* Li2Al6Rh3S2 (P4/nmm): ML-DFT-r2SCAN shear modulus 36.9 GPa
* Ba4Zn4Ir3PdAu4 (R3m): ML-DFT-r2SCAN shear modulus 22.9 GPa
* UO2(IO4)2 (Cm): ML-r2SCAN+rVV10 shear modulus 17.9 GPa
* SrTa2Os2 (I23): ML-DFT-r2SCAN shear modulus 48.1 GPa
* CuGaVO5 (Pnma): ML-r2SCAN+rVV10 shear modulus 46.9 GPa
* MgZnSi2P4 (I4/mcm): ML-DFT-HSE06 shear modulus 40.5 GPa
* Sc2Hf3O4N2I4 (Pnma): ML-r2SCAN+rVV10 shear modulus 25.5 GPa
* CoB6Ag (Fm-3m): ML-DFT-r2SCAN shear modulus 125 GPa
* Mn2CoB2 (C2/c): ML-DFT-r2SCAN shear modulus 139 GPa
* KTl8LaTe6 (I4/m): ML-r2SCAN+rVV10 shear modulus 13.9 GPa
* BaZr2P2Se2 (Cccm): ML-r2SCAN+rVV10 shear modulus 35.8 GPa
* CoSn2Ge (Cmce): ML-DFT-r2SCAN shear modulus 42.9 GPa